Machine-learning estimates, not calculations

estimated r2SCAN+rVV10 predicts that Mo2GaC(0001) [P63/mmc] on a SrSe(100) [Fm-3m] substrate (remark: this method failed a lab check: work of separation) has a work of separation of 1.56 J m⁻².
estimated r2SCAN+rVV10 gives Nb4AlC3(0001) [P63/mmc] on a BeO(10-10) [P63mc] substrate (remark: this method failed a lab check: work of separation) a work of separation of 1.36 J m⁻².
estimated r2SCAN+rVV10 gives RbLaS2(0001) [R-3m] on a Mg2Sn(111) [Fm-3m] substrate a work of separation of 0.18 J m⁻².
estimated r2SCAN+rVV10 predicts that Pd(110) [Fm-3m] on a CaZrO3(100) [Pnma] substrate (remark: this method failed a lab check: work of separation) has a work of separation of 1.62 J m⁻².